ML estimates for possibly hypothetical materials (not first-principles results).

When MgMnAs2O7(001) surface (space group Pnna) (from the bulk band edges) is calculated with ML-HSE, the E_vac − E_VBM is 7.56 eV.
We ran ML-HSE on Mg4TeSeO2(102) surface (space group I-42m) (from the bulk band edges) and found that its E_vac − E_VBM is 5.87 eV.